The ML-estimated E_g of InHoO3 (Cc) is roughly 3.38 electronvolts.
Update: YAl8Cr4 ML-estimated θ_D is 542 K.